glassy 87HfO2–13PbO (mol%) was studied in ML-r2SCAN+rVV10 (remark: a learned potential made the glass), where its formation energy relative to the pure elements equals -3.5 eV/atom.